a-Ni-W (43 at.% W, balance Ni)
functional: ML-r²SCAN
remark: a learned potential made the glass
formation energy: 0.2 eV/atom

amorphous In34Bi15Te51
functional: ML-r2SCAN+rVV10
remark: a learned potential made the glass
formation energy: -0.2 eV/atom